Machine-learning estimates, not calculations

When tetragonal MnIr(110)/δ-Ni2Si(100) is calculated with estimated r2SCAN+rVV10, the interface separation energy is 4.54 J m-2.

When orthorhombic NbB(010)/cubic NiMnSb(100) is calculated with estimated r2SCAN+rVV10, the interface separation energy is 4.08 J m-2.

We ran estimated r2SCAN+rVV10 on CsCl-type TmTl(111)/tetragonal WSi2(110) and found that its interface separation energy is 2.66 J m-2.

We ran estimated r2SCAN+rVV10 on L21 Co2FeAl(110)/β-YSF(10-10) (remark: this method failed a lab check: work of separation) and found that its interface separation energy is 1.37 J m-2.

When cubic CdS(100)/rhombohedral CuRhO2(10-11) is calculated with estimated r2SCAN+rVV10, the interface separation energy is 1.61 J m-2.

When AgMg(110) deposited on SrO(110) is calculated with estimated r2SCAN+rVV10 (remark: this method failed a lab check: a work of adhesion's change between two substrates), the work of interfacial separation per unit area is 1.37 J m-2.

We ran estimated r2SCAN+rVV10 on R3c LiNbO3(11-20) on I41/amd LuVO4(110) and found that its interface separation energy is 1.63 J m-2.

We ran estimated r2SCAN+rVV10 on orthorhombic CaAg(010)/trigonal SrZn2P2(10-11) (remark: this method failed a lab check: work of separation) and found that its interface separation energy is 0.85 J m-2.

We ran estimated r2SCAN+rVV10 on Pm-3n V3Sb(110) on Fm-3m Cu(110) and found that its interface separation energy is 4.16 J m-2.

We ran estimated r2SCAN+rVV10 on fcc Au(110)/tetragonal Ti5Te4(100) and found that its interface separation energy is 1.12 J m-2.

When R-3m Cs2O(0001) on P-3m1 Ge2As2Te5(0001) is calculated with estimated r2SCAN+rVV10, the interface separation energy is 0.48 J m-2.

When cubic Ir(110)/orthorhombic PtGe2(110) is calculated with estimated r2SCAN+rVV10, the interface separation energy is 3.75 J m-2.